Properties predicted by machine learning (not simulated directly).

1. Ag7ClAl8O16 (space group P-6m2, #187): ML-r2SCAN electronic dielectric permittivity ε_el (r2SCAN meta-GGA) 5.27
2. NbIn5 (space group P6322), (0001) surface: ML-r2SCAN+rVV10 surface energy per unit area 0.90 J m⁻²
3. VZnO3F (space group C2/m, #12): ML-HSE06 estimated E_g 4.21 eV
4. Ra2Ge5O9 (space group P4/mmm), Ra and Ge on each other's sites, charge: 0: ML-r2SCAN ΔE for site exchange of a nearby atom pair 4.41 eV
5. Lu2IBr5 (space group F222, #22): ML-r2SCAN (remark: without LO-TO splitting) ω_max(Γ) 203 cm-1
6. Mo (110)/monolayer PdS2 contact: ML-r2SCAN+rVV10 rigid work of separation 4.59 J m⁻²
7. hexagonal SrAs (10-10)/cubic CaSe (100) heterojunction: ML-r2SCAN+rVV10 with HSE06 band edges valence band offset of SrAs with respect to CaSe 1.47 eV
8. Be8MgP6 (space group P2_1/m, #11), hydrogen in an interstitial position: ML-HSE06 (remark: further charges may be stable) E(0/-1) - E_VBM 0.84 eV
9. AuAl2Mg6 (space group P-31m, #162): ML-r2SCAN bulk modulus K 53 GPa
10. Y4Ir2Cu (space group R-3m): ML-r2SCAN estimated E_g 0.00 eV
11. Dy2O3 (space group P-3m1), N on O's site: ML-HSE06 (remark: further charges may be stable; 4f levels left out) E(0/-1) - E_VBM 2.06 eV
12. FeCl2 homobilayer: ML-r2SCAN+rVV10 (remark: this method failed a lab check) work of adhesion 0.207 J m⁻²
13. Na3TaO4 (space group I-43m), Ta on Na's site, in the growth that favours it most: ML-r2SCAN with HSE06 band edges (remark: further charges may be stable) formation energy with the Fermi level at midgap -0.82 eV
14. V2MnMg2Sr3O12 (space group P-1, #2): ML-r2SCAN+U (remark: without LO-TO splitting) ω_max(Γ) 862 cm-1
15. Nb15.6Ta10.7Te2.6O71.1 glass: ML-r2SCAN with HSE06's shift (remark: a learned potential made the glass; this method failed a lab check) estimated Tauc optical gap 4.14 eV
16. amorphous Ga80Hf14Pd6 oxide: ML-r2SCAN with HSE06's shift (remark: a learned potential made the glass; this method failed a lab check) estimated Tauc optical gap 3.79 eV
17. AlYB4 (space group Cmmm, #65): ML-r2SCAN unscreened plasma frequency 4.30 eV
18. Si19.6Ge9.3Sr6.8O64.4 glass: ML-r2SCAN+rVV10 (remark: a learned potential made the glass) E-modulus 60 GPa
19. Pt2RuTa (space group I4/mmm, #139): ML-r2SCAN unscreened plasma frequency 4.62 eV
20. Th4CeO10 (space group R-3m, #166): ML-r2SCAN electron effective mass m* 11.2 m₀
21. GaAs1−xPx (x = 0.875)/Zn0.5625Mg0.4375S0.625Se0.375 interface (substrate: GaAs(001)): ML-HSE06+SOC (remark: this method failed a lab check) valence band offset of GaAs0.125P0.875 with respect to Zn0.5625Mg0.4375S0.625Se0.375 1.33 eV
22. AlSb (001)/Nb3Pt interface: ML-r2SCAN areal energy density of the interface 0.79 J m⁻²
23. Al3SbAs2 (space group Imm2, #44): ML-r2SCAN and r2SCAN+rVV10 clamped-ion dielectric permittivity ε(∞) 8.9
24. β-Ga2O3 (100)/TiCu2Al interface: ML-r2SCAN with HSE06 band edges (remark: this method failed a lab check) electron barrier height 0.10 eV
25. SiC1.719N0.406 glass (mass density 3.056 g cm⁻³): ML-r2SCAN+rVV10 (remark: a learned potential made the glass) E-modulus 325 GPa
26. Lu3AuTa12O36 (space group Pm): ML-r2SCAN estimated E_g 1.63 eV
27. NiRhSr (space group Cmme, #67), (001) surface: ML-r2SCAN work function φ 2.45 eV
28. Ge (110)/Ir2P interface: ML-r2SCAN areal energy density of the interface 0.62 J m⁻²
29. TiTaS2 (space group P-6m2): ML-r2SCAN estimated E_g 0.00 eV
30. GeNbSbO6 (space group P3, #143), evaluated at temperature T = 300 K: ML-r2SCAN κ_lat without phonon-isotope scattering 3.8 W/(m·K)
31. Zr8InPb7O24 (space group P1, #1), interchange of one Zr atom and one In atom, charge: 0: ML-r2SCAN ΔE for site exchange of a nearby atom pair -0.34 eV
32. thulium (space group P6_3/mmc, #194), (10-11) surface: an ML model of the study of adsorption in HSE06+D4 (starting from r2SCAN's structures) energy change on sulfur adsorption using the HSE06 hybrid functional with Grimme's D4 dispersion -3.88 eV